A fitted model's guesses for materials that may not exist (not calculations).

| formula | symmetry | system | method | remark | result |
|---|---|---|---|---|---|
| amorphous SiO2/HfO2 stack with an oxide layer whose cations are 75% lithium and 25% europium | - | - | ML-DFT-r2SCAN | a learned potential made the glass; this method failed a lab check; the HfO2 is largely crystalline | V_t shift -0.770 V |
| ZrZn2 deposited on Si(110) | - | - | ML-r2SCAN with HSE06 band edges | this method failed a lab check | Schottky barrier to the conduction band 0.32 eV |
| amorphous 93.6SiO2·3.2La2O3·3.2Ta2O5 | - | - | ML-DFT-r2SCAN | a learned potential made the glass | E_form -2.97 eV atom⁻¹ |
| amorphous Ge28Sb8Se64 | - | - | an ML model of a learned potential | - | density ρ 4.27 g/cc |
| TaNi3 deposited on Si(111) | - | - | ML-DFT-r2SCAN | - | interfacial energy γ 0.04 J/m² |
| monolayer WSi2N4 on Cu(110) | - | - | ML-r2SCAN+rVV10 with HSE06 band edges | this method failed a lab check | Schottky barrier to the conduction band 0.46 eV |
| AlPdMg | No. 62 | (0 0 1) surface | ML-RPBE | - | C adsorption energy (RPBE) 3.34 eV |
| Hf2Si deposited on In2AsP(110) | - | - | ML-DFT-r2SCAN | - | interfacial energy γ 0.49 J/m² |
| Zn5TeSe4 | No. 160 | - | ML-HSE06+D3 | - | ΔH_f -0.76 eV atom⁻¹ |
| Pt5GeSb | P21 | - | ML-DFT-r2SCAN | - | electron-phonon resistivity at 300 K 41.8 μΩ cm |
| PtCuTeO6 | No. 15 | (1 0 -1) surface | ML-DFT-r2SCAN | - | surface formation energy 1.00 J/m² |
| Rh(110)/monolayer BiOCl | - | - | ML-r2SCAN+rVV10 with HSE06 band edges | this method failed a lab check | Schottky barrier to the conduction band -0.22 eV |
| VIn4Ca7O12 | No. 156 | - | ML-PBE0 | - | predicted bandgap energy 1.46 eV |
| amorphous 74.2ZrO2·13.2Bi2O3·12.6Y2O3 | - | - | ML-r2SCAN+rVV10 | a learned potential made the glass | density ρ 6.20 g/cc |
| interface of Al0.625In0.375As with Al0.25Ga0.75As0.0625Sb0.9375, pseudomorphic on GaP(001) | - | - | ML-HSE06 + spin-orbit coupling | this method failed a lab check | ΔE_v (first layer relative to the second layer) -1.22 eV |
| YN(100) [Fm-3m] covered by Ca(111) [Fm-3m], fit 2 | - | - | ML-r2SCAN+rVV10 | this method failed a lab check | ideal work of separation (W_sep) 0.98 J/m² |